Estimates, from a fitted model

For each compound: ML-estimated melting temperature T_m [K]; ML-estimated linear thermal expansivity [10⁻⁶/K]; ML-estimated Debye temperature [kelvin]; ML-estimated Young modulus [GPa]; ML-estimated room-temperature thermal conductivity [W/m·K]
Cs3Cr9Rh3Pb2O26 | 1500 10 354 109 2.5
SbOI | 750 23 157 37.3 1.5
Cu3Ir | 1400 12 312 172 50
CaMgGe2O6 | 1700 9 519 154 5.4
TeI2 | 540 32 113 19.4 0.9
Li2N2 | 860 29 576 91 26
W0.97Ti0.03 | 3400 4.8 381 390 100
Ga2Ag | 560 20 227 61 60
YbZnCu | 900 18 221 66 34
Ca3TeO6 | 2400 10 523 169 3.4
Ag2GeO3 | 1000 9 231 49.0 1.2
CaHF | 1400 19 524 95 5.0
CsRb3AlBr7 | 780 40 124 14.6 0.34
SrAl (#221) | 1100 19 276 47.0 14
LiLaO2 | 1900 15 406 132 2.9
K2PrCl5 | 920 33 213 27.8 0.9